Estimated by a model fitted to DFT

1. monoclinic HfO2, substitutional aluminum on the hafnium sublattice next to a nitrogen atom at an interstitial site: ML-HSE06 (remark: shallow levels aren't counted) +4/+2 transition level relative to the CBM (downward) 5.26 eV
2. crystalline InGaZnO4, with Ga and Zn ordered in rows, Na on Zn's site next to Sn on In's site: estimated HSE06 (remark: shallow levels aren't counted) charge transition level (+1/0) below the conduction band minimum 2.85 eV
3. wurtzite ZnO, Ag-on-Zn substitution and a single C atom replacing Zn side by side: ML-predicted HSE06 (remark: shallow levels aren't counted) depth of the +2/+1 level below the CBM 2.1 eV
4. hexagonal BN, substitutional nitrogen on the boron sublattice paired with silicon at a boron site: estimated HSE06 (remark: shallow levels aren't counted) distance of the +2/+1 level below the conduction band 5.01 eV